Estimated by a model fitted to DFT

Task: estimate the ML-predicted r2SCAN+rVV10 result for Fd-3m PrPt2(100) on F-43m ZnSe(110) (remark: this method failed a lab check: work of separation).
Answer: work of separation 1.61 J/m²

Q: What does ML-predicted r2SCAN+rVV10 give for a Pd$_3$S(111) (Cmcm)/WSi$_2$(101) (I4/mmm) stack?
A: The work of separation is 3.66 J/m².

Q: What does ML-predicted r2SCAN+rVV10 give for P63/mmc Zr2InN(0001) on R-3 BaSnF6(11-20) (remark: this method failed a lab check: work of separation)?
A: The work of separation is 3.16 J/m².

Q: What does ML-predicted r2SCAN+rVV10 give for Pm-3m ScAl3(111) on Pmmn CrSBr(001) (remark: this method failed a lab check: work of separation)?
A: The work of separation is 0.27 J/m².

Task: estimate the ML-predicted r2SCAN+rVV10 result for a Pa(101) (I4/mmm)/B$_6$O(10$\bar{1}$1) (R$\bar{3}$m) stack (remark: this method failed a lab check: work of separation).
Answer: work of separation 4.37 J/m²

Task: estimate the ML-predicted r2SCAN+rVV10 result for a ScS(100) (Fm$\bar{3}$m)/NbB(111) (Cmcm) stack.
Answer: work of separation 2.57 J/m²

Q: What does ML-predicted r2SCAN+rVV10 give for a MoSi$_2$(101) (I4/mmm)/MnO$_2$(100) (P4$_2$/mnm) stack (remark: this method failed a lab check: work of separation)?
A: The work of separation is 2.45 J/m².

Q: What does ML-predicted r2SCAN+rVV10 give for a Ba$_2$ZnSb$_2$(011) (Ibam)/Ga$_2$O$_3$(10$\bar{1}$1) (R$\bar{3}$c) stack?
A: The work of separation is 1.38 J/m².

Q: What does ML-predicted r2SCAN+rVV10 give for the Co-terminated CoSi(111)/Re(0001) interface (remark: this method has passed no lab check, and failed one on pairs that react)?
A: The work of separation is 4.2 J/m².

Task: estimate the ML-predicted r2SCAN+rVV10 result for P63/mmc Cr2AlC(10-10) on Pnma IrSi(101).
Answer: work of separation 2.48 J/m²

Task: estimate the ML-predicted r2SCAN+rVV10 result for a LaZn$_5$(10$\bar{1}$0) (P6/mmm)/InSe(0001) (R3m) stack (remark: this method failed a lab check: work of separation).
Answer: work of separation 1.02 J/m²

Q: What does ML-predicted r2SCAN+rVV10 give for a SrNbO$_3$(010) (Pnma)/Ti$_2$N(111) (P4$_2$/mnm) stack?
A: The work of separation is 3.2 J/m².

Task: estimate the ML-predicted r2SCAN+rVV10 result for an AlB$_2$(10$\bar{1}$1) (P6/mmm)/Pb$_2$ZrTiO$_6$(100) (I4mm) [perovskite (110)] stack (remark: this method failed a lab check: work of separation).
Answer: work of separation 1.79 J/m²

Task: estimate the ML-predicted r2SCAN+rVV10 result for a Pd(111) (Fm$\bar{3}$m)/LaMg$_3$(100) (Fm$\bar{3}$m) stack.
Answer: work of separation 3.7 J/m²

Task: estimate the ML-predicted r2SCAN+rVV10 result for a Hf$_5$Al$_3$N(10$\bar{1}$0) (P6$_3$/mcm)/YPd$_3$(100) (Pm$\bar{3}$m) stack.
Answer: work of separation 4.13 J/m²

Q: What does ML-predicted r2SCAN+rVV10 give for a SrMg$_2$N$_2$(10$\bar{1}$1) (P$\bar{3}$m1)/SnS(100) (Pnma) stack?
A: The work of separation is 0.52 J/m².